Crystal  Space group  Theory  ε2 at 633 nm
rhombohedral Ni₄P₂Y  R3̄m, rhombohedral  ML-DFT (r2SCAN)  12.4
orthorhombic Ga₇Pd₄Y₃  Pmmn, orthorhombic  ML-DFT (r2SCAN)  19.4
Ca3Au2Zn3  P-62m  ML-DFT (r2SCAN)  10.5
tetragonal Au₆Ba₄FeIn₈Zn  P4/mmm, tetragonal  ML-DFT (r2SCAN)  16.2
YMgPd3Pt  P4/mmm  ML-DFT (r2SCAN)  20.3
tetragonal CaIn₅Ir  P4/mmm, tetragonal  ML-DFT (r2SCAN)  25.3
rhombohedral La₃MgSi₈  R3m, rhombohedral  ML-DFT (r2SCAN)  22.4
orthorhombic CoIrY  Imma, orthorhombic  ML-DFT (r2SCAN)  27.4
CaMgRhAl  Cmc21  ML-DFT (r2SCAN)  11.2
cubic Cu₂GeNb₃Ti₂  Fm3̄m, cubic  ML-DFT (r2SCAN)  23.3
monoclinic Ag₃Ga₄Si₂  C2/m, monoclinic  ML-DFT (r2SCAN)  28.9
monoclinic Ba₄Cu₂Mg₂PtSn₈  C2/m, monoclinic  ML-DFT (r2SCAN)  17.6
tetragonal Ir₃Ti₄Zn  I4/mmm, tetragonal  ML-DFT (r2SCAN)  24.5
rhombohedral Ag₄Bi₂SeSnSr₂  R3, rhombohedral  ML-r2SCAN+rVV10  13.0
orthorhombic Cu₃Nb₂Rh₃  Pmmm, orthorhombic  ML-DFT (r2SCAN)  41.7
rhombohedral Ge₂Mg₂NiSe₁₁Zr  R3̄m, rhombohedral  ML-r2SCAN+rVV10  7.6
monoclinic Ag₅Au₆Pd  C2/m, monoclinic  ML-DFT (r2SCAN)  6.7
monoclinic Ba₄Ge₆Ir₂₁Pd₇Si₂  P2₁/m, monoclinic  ML-DFT (r2SCAN)  23.0
cubic Al₄RhSr  F4̄3m, cubic  ML-DFT (r2SCAN)  27.0
triclinic Ag₃BiZn₄  P1̄, triclinic  ML-DFT (r2SCAN)  23.8
Y2CuSn3  Im-3m  ML-DFT (r2SCAN)  22.0
cubic YZn₄Zr  F4̄3m, cubic  ML-DFT (r2SCAN)  14.6
trigonal Ca₃HfRh₄  P3, trigonal  ML-DFT (r2SCAN)  12.9
tetragonal InPtZr₆  I4/mmm, tetragonal  ML-DFT (r2SCAN)  22.7
tetragonal AuSn₂SrZn  I4̄m2, tetragonal  ML-DFT (r2SCAN)  19.6
orthorhombic Al₂Ir₉Os₁₁Si₁₂Y₂  Cmmm, orthorhombic  ML-DFT (r2SCAN)  12.0
orthorhombic PPdPt₂  Cmcm, orthorhombic  ML-DFT (r2SCAN)  19.8
hexagonal BaNi  P6₃/mmc, hexagonal  ML-r2SCAN+rVV10  12.8
orthorhombic TaVW₁₄  Cmmm, orthorhombic  ML-DFT (r2SCAN)  25.4
tetragonal CuNiPtRuTaTe₄  I4̄m2, tetragonal  ML-DFT (r2SCAN)  15.6
orthorhombic Ag₅Mg₆Si  Cmmm, orthorhombic  ML-DFT (r2SCAN)  19.2
orthorhombic CoPtZn₄  Cmmm, orthorhombic  ML-DFT (r2SCAN)  21.6